{"formula": "trigonal AlNb₃N₆ (aluminum niobium nitride)", "sg": "P3̄m1, trigonal", "xc": "ML-r²SCAN", "estimated lowest direct bandgap [eV]": 1.06}